The following values are all machine-learning estimates of the named functional's results, rather than calculations or measurements. Some random noise has been added.

In the case of Ag(111) in contact with HfSi(111) (FeB structure) across an interface containing C at 0.77 monolayer coverage (remark: not checked against measurements), the relaxed work of separation (impurity left on the energetically preferred surface) from ML-r2SCAN is about 1.04 J/m2.
For a system consisting of Sb(0001) bonded to PdCoO2(01-12) (delafossite structure) with 12.4 O atoms per square nanometre in between (remark: not checked against measurements), the ML-r2SCAN work of separation is 0.91 J/m2.
Checked the ML-r2SCAN relaxed separation work (lower of the values for leaving the impurity on the film or on the substrate) for Ta(110) in contact with TiSi2(010) (C54 structure) across an interface containing Cl at 10.3 atoms per nm² (remark: not checked against measurements) and got 0.2 J/m2.
For the Cr(110)-on-TaN(10-10) (tungsten carbide structure) interface carrying 11.9 atoms/nm² of P (remark: this method has passed no lab check, and failed one on pairs that react), the ML-r2SCAN+rVV10 relaxed separation work is 0.8 J/m2.
For the interface between Sn(100) and MnP-type PtSi(210) containing 6.5 atoms of F per square nanometre (remark: this method has passed no lab check, and failed one on pairs that react), ML-r2SCAN+rVV10 gives the interfacial work of separation (both surfaces relaxed, impurity retained by the one that binds it more strongly) as 0.6 J/m2.
As for an overlayer of Pt(001) on Li2O(110) (antifluorite structure) with H impurities at 7.9e14 cm⁻² at the buried interface (remark: this method failed a lab check: a work of adhesion's change between two substrates), the work of separation (relaxed separated slabs minus the joined interface, per unit area, with the impurity on its preferred side) with ML-r2SCAN+rVV10 comes out at 1.2 J/m².
Within ML-r2SCAN, the separation energy per unit area (after relaxation, impurity kept on the side that minimizes the energy) for an interface holding 7.9 S atoms per square nanometre between Mo(110) and rhombohedral perovskite-type LaAlO3(10-10) (remark: not checked against measurements) comes to 0.26 J/m².
The relaxed adhesion energy (work per area to split the interface, minimized over which surface keeps the impurity) obtained with ML-r2SCAN for the W(110)/Ti2N(111) (anti-rutile structure) junction incorporating 8.3 N atoms per square nanometre (remark: not checked against measurements) is 2.69 J/m2.
Property: relaxed interfacial work of separation; system: the Sn(100)/TaC(001) (rock salt structure) interface with 6.4e14 S atoms per square centimetre (remark: this method has passed no lab check, and failed one on pairs that react); ML-r2SCAN+rVV10 value: 1.03 J/m².
In this work, the relaxed film-substrate work of separation for the Ag(111)-on-baddeleyite-type HfO2(111) interface carrying F at an areal density of 4.1 nm^-2 (remark: this method failed a lab check: a work of adhesion's change between two substrates) at the ML-r2SCAN+rVV10 level is 1.7 J/m2.
The value we adopt for the ML-r2SCAN+rVV10 interfacial work of separation of an interface holding 5.9 atoms of Cr per square nanometre between Rh(001) and CaF2(111) (fluorite structure) (remark: this method failed a lab check: a work of adhesion's change between two substrates) is 1.30 J/m².
Checked the ML-r2SCAN separation energy per unit area (after relaxation, impurity kept on the side that minimizes the energy) for the Na(110)/OsB2(110) (ruthenium diboride structure) stack with O impurities at 9.0e14 cm⁻² between the layers (remark: not checked against measurements) and got about 2.2 J/m2.
Within ML-r2SCAN+rVV10, the relaxed work of separation (cost per unit area of detaching the film, with the impurity on the more favourable face) for a layer of Rh(111) on a substrate of delafossite-type PtCoO2(11-20) with F at an areal density of 11.3 nm^-2 sandwiched between them (remark: this method has passed no lab check, and failed one on pairs that react) comes to 2.3 J/m².
The ML-r2SCAN+rVV10 value of the work of separation after relaxation for the Bi(0001)/N-ended TaN(10-12) (tungsten carbide structure) boundary decorated with S at 12.7 atoms per nm² (remark: this method has passed no lab check, and failed one on pairs that react) is 0.2 J/m².
Note on the TiN(001)/VB(111) (CrB structure) stack with 5.7e14 F atoms per square centimetre between the layers (remark: this method has passed no lab check, and failed one on pairs that react): impurity-modified work of separation with ML-r2SCAN+rVV10 is 1.18 J/m2.
